These calculated values have been blurred a little, so none is exact.

Approximate HSE trap depth E_c − E_t (2-/4-) for a beryllium–oxygen divacancy in wurtzite BeO (P63mc) (remark: v_Be–v_O(-4) is lower with its parts further apart; v_Be–v_O(-4) may not be converged): about -0.3 eV.
Modelling a defect pair of carbon substituting for boron and hydrogen in an interstitial position in zinc blende BN with approximate r²SCAN, one finds that the trap level E_t − E_v (1+/0) is about 1.68 eV.
Estimated E_b for neutral pair from neutral constituents (energy cost of separating the pair) for a defect pair of fluorine substituting for oxygen and gallium substituting for tin in tetragonal rutile SnO2 (approximate HSE): about 2.91 eV.
The approximate r²SCAN prediction for the 3D migration barrier of diffusion of interstitial cobalt in zinc blende ZnS (F-43m, q=+1, unpaired electrons: 2) is about 0.61 eV.
Property: p-type barrier height; system: NbNi3/InP (001) (remark: this method failed its lab check); approximate r2SCAN with HSE06 band edges value: 0.70 eV.
What does approximate r²SCAN give for the 2D migration barrier in the (0 0 1) plane of diffusion of interstitial calcium in ordered zinc blende InGaAs2 (P-4m2, q=+2)? about 1.23 eV.
With the approximate HSE functional, the bulk-to-interface segregation energy ΔE_seg (Al0.25Ga0.75As bulk reference) for O_As at the Al0.25Ga0.75As/GaAs(001) interface (1.56×10¹⁴ cm⁻²) works out to about -0.03 eV.
